# Surrogate-model predictions for possibly hypothetical materials (not first-principles results)

β-Ga2O3(001) contacted by TaPd3 by ML-DFT (r2SCAN) -> interface energy 1.2 J/m²
AlAs(001) contacted by RuO2 by ML-DFT (r2SCAN) -> interface energy -4.3 J/m²
RuZn3 on InAlAs2(001) by ML-DFT (r2SCAN) -> interface energy 0.8 J/m²
α-Ga2O3(0001) contacted by Ni2Ga3 by ML-DFT (r2SCAN) -> interface energy 1.5 J/m²
CdS(000-1) contacted by YB12 by ML-DFT (r2SCAN) -> interface energy 0.9 J/m²
AlGaN2(000-1) contacted by ZrW2 by ML-DFT (r2SCAN) -> interface energy -0.5 J/m²
ErAu2 on β-Ga2O3(001) by ML-DFT (r2SCAN) -> interface energy -1.8 J/m²
BeTe(110) contacted by NbS by ML-DFT (r2SCAN) -> interface energy 0.0 J/m²
AlGaSb2(110) contacted by CoSn2 by ML-DFT (r2SCAN) -> interface energy 0.6 J/m²
ZnS(110) contacted by ZrNi3 by ML-DFT (r2SCAN) -> interface energy 0.7 J/m²
AlN(0001) contacted by VPt3 by ML-DFT (r2SCAN) -> interface energy 1.9 J/m²
Er on CdTe(110) by ML-DFT (r2SCAN) -> interface energy -1.9 J/m²
Si(001) contacted by TiIr3, with In segregated at the interface by ML-DFT (r2SCAN) -> interface energy 0.1 J/m²
CuAl on InP(110) by ML-DFT (r2SCAN) -> interface energy 0.9 J/m²
GaN(10-10) contacted by Ti2AlN by ML-DFT (r2SCAN) -> interface energy -1.5 J/m²
ZnTe(001) contacted by MgEr by ML-DFT (r2SCAN) -> interface energy -1.0 J/m²